The numbers that follow are not calculations or measurements: all are machine-learned estimates of what the specified method would give. Some random noise has been added.

The entry for the dopant-decorated vacancy SbMg3V in silicon records the estimated HSE06 total association energy (energy released when the vacancy and all dopants come together, all species neutral) as 6.2 eV.
For Fe occupying one Ge site paired with vanadium occupying one Si site at nearest-neighbour distance in SiGe, the association energy (energy released on pairing, with all species neutral) expected from estimated HSE06 is 2.1 eV.
Based on estimated HSE06, the incremental binding energy (separate cluster and interstitial minus the combined complex, all neutral) for one Ta atom in an interstitial position added to a vacant site bordered by two P in substitutional positions in Ge (Fd-3m) is estimated at 3.60 eV.
Estimated HSE06 puts the neutral-state binding energy for one Na atom in place of a host Si atom immediately neighbouring the Co interstitial in SiGe (F-43m) at 1.86 eV.
In estimated HSE06, the binding energy (energy released when two neutral defects form a neutral pair) associated with Nb occupying one Ge site as a nearest neighbour of one Co atom in place of a host Ge atom in Ge is about 2.4 eV.
Here the attachment energy (one extra neutral interstitial joining a neutral cluster, positive if bound) for the defect in Ge (Fd-3m) made by adding a single Mn interstitial to the BV complex is given by estimated HSE06 as about 4.5 eV.
Question: For interstitial vanadium immediately neighbouring one S atom in an interstitial position in silicon, what is the neutral-pair binding energy in estimated HSE06? Answer: 1.07 eV.
Checked the estimated HSE06 defect-pair binding energy (all species neutral, positive for attraction) for the first-neighbour pair formed by the Nb_Si substitutional defect and Sn on a host lattice site in silicon and got 1.4 eV.
Based on estimated HSE06, the binding energy (separated minus paired, all defects neutral) for an extra Au atom between lattice sites immediately neighbouring a single S interstitial in silicon is estimated at 0.8 eV.
